CaCoN3 (space group Pmma, No. 51), (001) surface by ML-r²SCAN -> surface energy 0.6 J/m²
Sr3CoTaO7 (space group Aea2), (110) surface by ML-r²SCAN -> ionization potential 5.1 eV
CaMg2Br6 (space group C2/m, No. 12) by ML-r2SCAN+rVV10 -> bulk modulus 21 GPa
PrNi2In (space group Fm-3m), (331) surface by ML-PBEsol -> surface energy 1.1 J/m²
Cd (0001)/1L-GaSe contact by ML-r2SCAN+rVV10 with HSE06 band edges (remark: this method failed a lab check) -> electron barrier 0.5 eV
SrTiSiO5 (space group C2/c, No. 15), substitutional Al impurity at the Ti site (Al_Ti) by ML-r2SCAN with HSE06 band edges (remark: further charges may be stable) -> transition level above valence band (+1/0) 0.9 eV
YFeIrSn2 (space group P4/nmm, No. 129) by ML-r²SCAN -> shear modulus 32 GPa
In0.1875Al0.6875Ga0.125N/In0.0625Ga0.9375N on GaN(0001) by ML-HSE06 with spin–orbit coupling (remark: this method failed a lab check) -> hole barrier from the first layer into the second -0.3 eV
In0.375Al0.4375Ga0.1875As0.3125Sb0.6875/In0.25Al0.75As0.875P0.125 on InP(001) by ML-HSE06 with spin–orbit coupling (remark: this method failed a lab check) -> hole barrier from the first layer into the second 0.9 eV
AlV3O9 (space group C2/c, No. 15), substitutional Ga impurity at the vanadium site (Ga_V) by ML-HSE06 (remark: further charges may be stable) -> transition level above valence band (+1/0) 1.3 eV
LiGaGeSi4As2 (space group I2_12_12_1, No. 24) by ML-r2SCAN+rVV10 -> mean electron effective mass 0.3 electron masses
Zr3Au3Pd8 (space group Immm, No. 71) by ML-r²SCAN -> formation energy -0.6 eV per atom
ZnBeTi2N4 (space group I-4) by ML-HSE06 with spin-orbit coupling where it matters, averaged at 300 K, over all directions -> mean hole mass in HSE06 1.3 mₑ
RaMg(O2)2 (space group C2/m, No. 12), (100) surface by ML-RPBE -> adsorption energy of Cl by RPBE 0.0 eV
Ce2TcH6 (space group P-1, No. 2) by ML-r2SCAN, quasi-harmonic to first order -> mean linear thermal expansion at 300 K by r2SCAN 13 10⁻⁶/K
CoCu3NiB (space group Cmm2, No. 35) by ML-PBEsol -> bulk modulus 205 GPa
Ba3Nb2O2(AsO4)4 (space group P-1, No. 2) by ML-r²SCAN -> formation energy -2.4 eV per atom
Na6LiLaSn2As2O14 (space group P-1, No. 2) by ML-r²SCAN -> hole mass 9 m_e
Rh(111) on LiAlO2(100) (γ-LiAlO2 structure) by ML-r2SCAN+rVV10 with HSE06 band edges -> electron barrier 2.7 eV
ordered GaAs0.5Sb0.5 (space group I-42d, No. 122) by ML-GW (G0W0 from r2SCAN) -> predicted band gap 0.9 eV
AlN (10-10) on SnF3 (111) by ML-r2SCAN+rVV10 with HSE06 band edges -> valence offset (film less substrate) 0.5 eV
SiSn3Ge8Se15 (space group Ibam, No. 72), (011) surface by ML-r²SCAN -> surface energy 0.1 J/m²
CaGe6N8 (space group Imm2, No. 44) by ML-r²SCAN -> static dielectric constant 16
CaLuIO6 (space group P4_2nm, No. 102) by ML-r²SCAN -> mean electron effective mass 0.6 electron masses
4H-SiC channel with an amorphous P0.7Be0.3O2.05 dielectric by ML-r2SCAN with hybrid band edges (remark: a learned potential made the glass; this method failed a lab check) -> electron barrier 4.3 eV
InPS4 (space group I-4, No. 82) by ML-r²SCAN (remark: without LO-TO splitting) -> highest zone-center phonon frequency 539 cm⁻¹
La4Cu3AgGe8Pt4 (space group I-4m2) by ML-r²SCAN -> predicted band gap 0.0 eV
RhAu3 (space group Pm-3m, No. 221), neutral Rh vacancy (V_Rh), under rhodium-rich conditions by ML-r²SCAN -> formation energy 0.1 eV
VTe2/1L-BiOCl contact by ML-r2SCAN+rVV10 -> unrelaxed work of separation 0.2 J/m²
Al23Ni6Pd3Pt6 (space group Pmma, No. 51), (100) surface by ML-r²SCAN -> surface energy 1.6 J/m²
AmMg2Cu (space group P-1, No. 2), (100) surface by ML-PBEsol -> work function 3.3 eV
bilayer YFeTe3 by ML-r2SCAN+rVV10 (remark: this method failed a lab check) -> work of separation 0.31 J/m²